Estimates, from a fitted model

For each compound: ML-estimated second-order elastic constant C12 [GPa]; ML-estimated Debye characteristic temperature [K]
ScRhO3 161 526
SrLa2CdSe4S 38.4 226
Na0.97Hg0.03NO3 20.7 310
Sm2FeCuO5 122 384
CsSrCl3 10.5 185
Im-3m V0.7Ta0.3 138 294
PbCl 20.3 123
La1.89Ba0.11CuO4 90 408